Read every value below as a machine-learned estimate of what the stated method would give, not as a calculation or measurement. Some random noise has been added.

[ML-predicted HSE06] The pair binding strength (energy by which the neutral pair lies below its separate neutral constituents) for a defect pair in diamond with the Ca_C substitutional defect next to Ti at a site normally held by C is about 2.7 eV.
The bulk-to-interface segregation energy that ML-predicted r2SCAN assigns to In on a host lattice site located at the Si(001)/ZrNi3 boundary (remark: an idealized interface) is about -1.3 eV.
Modelling Hf-ended orthorhombic perovskite-type SrHfO3(101) coated with RuAl(110), with 6.8 atoms/nm² of Cl at the boundary (remark: this method failed a lab check: a work of adhesion's change between two substrates) with ML-predicted r2SCAN+rVV10, one finds that the work of separation after relaxation is 0.5 J/m².
Applied to Ca occupying one Ge site directly beside one Ni atom in place of a host Ge atom in germanium, ML-predicted HSE06 gives the pair binding energy (energy of the isolated neutral defects minus that of the neutral pair) as about 1.5 eV.
In the ML-predicted HSE06 description of a complex of one vacancy and two Te on adjoining lattice sites in Si after capturing an extra Mo atom between lattice sites, the neutral-interstitial binding energy is 2.3 eV.
Using ML-predicted HSE06, we find that the pairing energy (isolated neutral defects minus neutral pair, positive if bound) for Sc on the In sublattice directly beside Sc on the In sublattice in zinc-blende InP is about 0.6 eV.
ML-predicted r2SCAN | As on the Si sublattice at the interface that Si(001) forms with TiCu (relaxed from COD 1524654) (remark: an idealized interface) | segregation energy | -0.6 eV
Using ML-predicted HSE06, we find that the complex binding energy (sum of the two neutral formation energies minus that of the neutral pair) for substitutional vanadium next to one Cl atom in place of a host Si atom in silicon is 2.0 eV.
The ML-predicted r2SCAN bulk-to-interface transfer energy (dopant energy at the best interface site minus that in the semiconductor) for one Be atom in place of a host Ge atom at the interface of Ge(111) with an overlayer of TiGe2 (remark: an idealized interface) is -0.4 eV.
Q: What is the ML-predicted HSE06 pair binding strength (energy by which the neutral pair lies below its separate neutral constituents) for a complex of a substitutional La atom and In substituting for Ge at nearest-neighbour separation in germanium? A: 0.7 eV.
We report the ML-predicted HSE06 pair stabilization energy (energy saved by combining two neutral defects into a neutral complex) for the first-neighbour pair formed by the Ti-on-Zn substitution and interstitial Nb in ZnSe (F-43m) as 2.2 eV.
Applied to a single C atom replacing Sb immediately neighbouring As on the Sb sublattice in zinc-blende GaSb (remark: all defects neutral), ML-predicted HSE06 gives the binding energy as 0.2 eV.
